Machine-learning estimates, not calculations

ML-HSE run on zinc-blende ZnS (F-43m), Be on Zn's site next to a vacancy of S (remark: shallow levels aren't counted) finished: transition level (+2/0) above Ev = 1.73 eV